ZrSiSe/monolayer Bi$_{2}$Se$_{3}$ by ML-r2SCAN+rVV10 with HSE06 band edges (remark: this method failed a lab check) -> Φ$_{Bn}$ -0.42 eV
CuZn(110)/monolayer PtTe$_{2}$ by ML-r2SCAN+rVV10 with HSE06 band edges (remark: this method failed a lab check) -> Φ$_{Bn}$ 0.75 eV
Ag(111)/monolayer ZrS$_{2}$ by ML-r2SCAN+rVV10 with HSE06 band edges (remark: this method failed a lab check) -> Φ$_{Bn}$ 0.29 eV
ZrN(100)/monolayer Sb$_{2}$Te$_{3}$ by ML-r2SCAN+rVV10 with HSE06 band edges (remark: this method failed a lab check) -> Φ$_{Bn}$ -0.44 eV
VSe$_{2}$/monolayer PtSe$_{2}$ by ML-r2SCAN+rVV10 with HSE06 band edges (remark: this method failed a lab check) -> Φ$_{Bn}$ 1.00 eV
AuAl$_{2}$(111)/monolayer PtTe$_{2}$ by ML-r2SCAN+rVV10 with HSE06 band edges (remark: this method failed a lab check) -> Φ$_{Bn}$ 0.79 eV
Ti$_{3}$C$_{2}$Cl$_{2}$/monolayer WSSe (S side down) by ML-r2SCAN+rVV10 with HSE06 band edges (remark: this method failed a lab check) -> Φ$_{Bn}$ 0.62 eV
monolayer MoSe2 on CoSi2(110) by ML-r2SCAN+rVV10 with HSE06 band edges (remark: this method failed a lab check) -> Φ$_{Bn}$ 0.68 eV
Pb(100)/monolayer MoSe$_{2}$ by ML-r2SCAN+rVV10 with HSE06 band edges (remark: this method failed a lab check) -> Φ$_{Bn}$ 0.52 eV
Co(10$\bar{1}$0)/monolayer GeS by ML-r2SCAN+rVV10 with HSE06 band edges (remark: this method failed a lab check) -> Φ$_{Bn}$ 0.84 eV
Td-MoTe$_{2}$/monolayer phosphorene by ML-r2SCAN+rVV10 with HSE06 band edges (remark: this method failed a lab check) -> Φ$_{Bn}$ 0.93 eV
MoSi$_{2}$(110)/monolayer h-BN by ML-r2SCAN+rVV10 with HSE06 band edges (remark: this method failed a lab check) -> Φ$_{Bn}$ 2.61 eV
monolayer SnO on As(0001) by ML-r2SCAN+rVV10 with HSE06 band edges (remark: this method failed a lab check) -> Φ$_{Bn}$ 2.04 eV
Sc(0001)/monolayer MoSe$_{2}$ by ML-r2SCAN+rVV10 with HSE06 band edges (remark: this method failed a lab check) -> Φ$_{Bn}$ 0.71 eV
Au(100)/monolayer WSSe (S side down) by ML-r2SCAN+rVV10 with HSE06 band edges (remark: this method failed a lab check) -> Φ$_{Bn}$ 0.66 eV
Ru(10$\bar{1}$0)/monolayer h-BN by ML-r2SCAN+rVV10 with HSE06 band edges (remark: this method failed a lab check) -> Φ$_{Bn}$ 2.38 eV